Machine-learning estimates, not calculations

surrogate HSE06 predicts that an extra, interstitial Ni atom beside a vacancy on the O site in cubic Sc2O3 (remark: shallow levels aren't counted) has a transition level for -1/-2 relative to the VBM of 5.51 eV.
estimated HSE06 gives an extra, interstitial H atom paired with a Li interstitial in low quartz (SiO2) a binding energy with the Fermi level at the conduction band's bottom of -0.13 eV.